Neural-network predictions for real and hypothetical materials (not simulated directly)

trigonal KNa2O2PS2 in P3m1, (11-20) face / ML-DFT (r2SCAN) / surface energy per unit area 0.3 J/m2
cubic Cr4CuMgSe8 in F-43m, (110) face / ML-DFT (r2SCAN) / surface energy per unit area 0.7 J/m2
orthorhombic AuGa2PTe2 in Imm2, (100) face / ML-r2SCAN+rVV10 / surface energy per unit area 0.5 J/m2
rhombohedral B6ScTi2 in R-3m, (10-12) face / ML-DFT (r2SCAN) / surface energy per unit area 3.2 J/m2
orthorhombic Ge7Mg4PdRh15Sc7 in Cmcm, (131) face / ML-DFT (r2SCAN) / surface energy per unit area 1.6 J/m2
orthorhombic ISbSe in Pnma, (103) face / ML-r2SCAN+rVV10 / surface energy per unit area 0.2 J/m2
orthorhombic Ba2Bi4Zn3 in Cmce, (120) face / ML-r2SCAN+rVV10 / surface energy per unit area 0.6 J/m2
FeSb in P63/mmc, (20-21) surface / ML-DFT (r2SCAN) / surface energy per unit area 0.9 J/m2
tetragonal As2CdSi in I-42d, (211) face / ML-r2SCAN+rVV10 / surface energy per unit area 0.9 J/m2
tetragonal AsIn2KSe2 in I-4m2, (100) face / ML-DFT (r2SCAN) / surface energy per unit area 0.4 J/m2
monoclinic DyH6O6P3 in C2/m, (13-1) face / ML-r2SCAN+rVV10 / surface energy per unit area 0.3 J/m2
monoclinic CaIrO6V in C2/c, (010) face / ML-DFT (r2SCAN) / surface energy per unit area 0.8 J/m2
monoclinic MnTe4Ti2 in C2/m, (101) face / ML-DFT (LDA) / surface energy per unit area 0.5 J/m2
BeMnMo3O8 in P63mc, (10-10) surface / ML-r2SCAN+U / surface energy per unit area 1.7 J/m2
orthorhombic Ga2LaMg3 in Cmmm, (010) face / ML-DFT (r2SCAN) / surface energy per unit area 0.9 J/m2
monoclinic HfPo3 in P2_1/m, (001) face / ML-r2SCAN+rVV10 / surface energy per unit area 0.2 J/m2
rhombohedral Ge2Sb2TeTi5Zn8 in R-3m, (01-12) face / ML-r2SCAN+rVV10 / surface energy per unit area 1.1 J/m2
orthorhombic Sc2W3 in Cmmm, (061) face / ML-DFT (r2SCAN) / surface energy per unit area 2.1 J/m2
tetragonal B2Mg2Rh5Se in P4/mbm, (310) face / ML-DFT (r2SCAN) / surface energy per unit area 1.6 J/m2
hexagonal HfS4Zr in P-6m2, (0001) face / ML-DFT (r2SCAN) / surface energy per unit area 0.0 J/m2
Co2TiB6 in P6/mmm, (11-26) surface / ML-DFT (r2SCAN) / surface energy per unit area 2.2 J/m2
Bi12BO20 in I23, (111) surface / ML-r2SCAN+rVV10 / surface energy per unit area 0.6 J/m2
hexagonal AgLaMg in P-62m, (10-10) face / ML-DFT (r2SCAN) / surface energy per unit area 1.0 J/m2
orthorhombic Ga3Hg5La2 in Cmmm, (010) face / ML-DFT (r2SCAN) / surface energy per unit area 0.6 J/m2
Ti2Be3Ga in P63/mmc, (10-11) surface / ML-DFT (r2SCAN) / surface energy per unit area 2.3 J/m2
monoclinic O5Pt2 in C2/c, (100) face / ML-DFT (r2SCAN) / surface energy per unit area 1.1 J/m2
orthorhombic Ga6Ir2Y9Zn4 in Amm2, (013) face / ML-DFT (r2SCAN) / surface energy per unit area 1.3 J/m2
tetragonal MnNi3Pt4 in I4/mmm, (110) face / ML-DFT (r2SCAN) / surface energy per unit area 2.2 J/m2
rhombohedral O9Rb2Zr4 in R-3m, (20-25) face / ML-r2SCAN+rVV10 / surface energy per unit area 1.0 J/m2
tetragonal C4Ti4Yb in I4/m, (310) face / ML-r2SCAN+rVV10 / surface energy per unit area 2.1 J/m2
RbHf2N3 in I4/mmm, (100) surface / ML-DFT-PBEsol / surface energy per unit area 1.2 J/m2
orthorhombic BFeNb in Cmcm, (151) face / ML-r2SCAN+rVV10 / surface energy per unit area 3.4 J/m2